Properties predicted by machine learning for known or invented materials (not simulated directly):

Compound & Symmetry & System & Functional & Remark & Result \\
\hline
K2Na(NH2)3 & P4_2/m & H_{Na}, at the allowed chemical potentials that minimize its formation energy & ML-r²SCAN with HSE06 band edges & further charges may be stable & formation energy with the Fermi level at midgap 0.4 eV \\
Mg2Sc3TiS8 & R-3m & (0001) surface & ML-r2SCAN meta-GGA & - & E_vac − E_VBM 4.0 eV \\
monolayer ZrNCl on PtTe & - & - & ML-r²SCAN+rVV10 & - & unrelaxed interfacial cleavage energy 0.2 J/m^2 \\
C4H4O5As & Cm & - & ML-r²SCAN+rVV10 & - & effective hole mass 5 mₑ \\
a-Ti0.8Zr0.2O2 on 1L-WSe2 & - & - & ML-r²SCAN with hybrid band edges & a learned potential made the glass; this method failed a lab check & electron barrier height -0.2 eV \\
Zn9Sn & P4/m & (121) surface plane & ML-r2SCAN meta-GGA & - & electron work function 4.2 eV \\
ErTiN2 & P4/m & - & ML-r2SCAN meta-GGA & - & formation energy per atom -1.9 eV per atom \\
CaAg8Zn2 & C2/m & - & ML-r2SCAN meta-GGA & - & modulus of elasticity in shear 22 GPa \\
Zr5B3Pt9C3 & Pmmn & (010) surface plane & ML-DFT-LDA & - & electron work function 5.0 eV \\
TeO2 & P41212 & Sb on Te's site & an ML model of the study of a defect (r²SCAN, against HSE06's band edges, with one trapped carrier's self-interaction removed) & further charges may be stable & defect formation energy (DFE) with EF at the center of the band gap, under defect-favoring growth conditions 0.4 eV \\
amorphous Si55Bi45 oxide & - & - & ML-r²SCAN+rVV10 & a learned potential made the glass & formation energy E_f -2.3 eV per atom \\
Li2Hf4Ga8O19 & Pmc2_1 & - & ML-r²SCANh & - & ε(0) 13 \\
AgCaNiF6 & P2_1/m & (011) surface plane, from the bulk band edges & ML-r²SCAN+U & - & E_vac − E_VBM 7.5 eV \\
LuAgSn & P-62m & - & ML-HSE06 hybrid DFT & - & estimated band gap Eg 0.0 eV \\
NbSeCl3 & P2/c & - & ML-r²SCAN+rVV10 & - & average LTC at 300 K excluding isotope scattering, from r2SCAN Boltzmann transport calculations 1.5 W/(m·K) \\
AlAsSb (50% Sb)/GaAsSb (37.5% Sb) heterojunction on GaSb(110) & - & - & ML-HSE06 + SOC & this method failed a lab check & ΔEv (AlAs0.5Sb0.5 relative to GaAs0.625Sb0.375) -0.4 eV \\
boron arsenide (BAs) & P6_3mc & (11-22) surface plane, from the bulk band edges & ML-r²SCAN+rVV10 & - & E_vac − E_VBM 4.7 eV \\
CaCdRh & P6_3mc & Cd–Rh exchange defect, charge: 0 & ML-r2SCAN meta-GGA & - & formation energy of a close antisite pair 0.7 eV \\
NaSrCu2Zn2 & P-3m1 & - & ML-r2SCAN meta-GGA & - & room-temperature resistivity 11 μΩ cm \\
a-Al2O3 covered by PtZn & - & - & ML-r2SCAN meta-GGA & a learned potential made the glass; this method failed a lab check & effective work function 4.3 eV \\
MgI2(0001)/InP(110) heterointerface & - & - & ML-r²SCAN+rVV10 with HSE06 band edges & - & ΔEv (MgI2 relative to InP) -1.4 eV \\
Pt4RuAu & R3 & (0001) surface plane & ML-r2SCAN meta-GGA & - & surface energy σ 1.2 J/m^2 \\
amorphous silicon-oxygen (91 at.% Si and 9 at.% O, 2.272 g/cm3) & - & - & ML-r²SCAN+rVV10 & a learned potential made the glass & elastic modulus (E) 110 GPa \\
HfOs on AlN(10-10) & - & - & ML-r²SCAN with HSE06 band edges & this method failed a lab check & Ec − EF at the interface 2.5 eV \\
calcium pyrovanadate (Ca2V2O7) & C2/c & - & ML-r²SCAN+rVV10 & - & estimated band gap Eg 3.6 eV \\
yttrium orthoferrite (YFeO3) & Pnma & N_{O} & ML-r²SCAN with HSE06 band edges & further charges may be stable & donor level (+/0) above Ev 1.5 eV \\
NaLi6BiO6 & R-3m & - & ML-r2SCAN meta-GGA & - & ε(0) 9 \\
Cs12SbTe5AsS16 & R3m & - & ML-HSE06 hybrid DFT & - & estimated band gap Eg 2.5 eV \\
palladium (Pd) & Fm-3m & dilute S dopant & ML-r2SCAN meta-GGA & - & solution energy E_sol (elemental solute reference) 0.3 eV \\
TaVO5(100)/Ca4Bi2O(001) heterointerface & - & - & ML-r²SCAN+rVV10 with HSE06 band edges & - & ΔEv (TaVO5 relative to Ca4Bi2O) -3.9 eV \\
SrSnS2 & P4/mmm & - & ML-r²SCAN+rVV10 & - & effective hole mass 0.12 mₑ \\
AlSb(110) covered by tetragonal YSi2(101) & - & - & ML-r²SCAN+rVV10 with HSE06 band edges & this method failed a lab check & Ec − EF at the interface 1.0 eV \\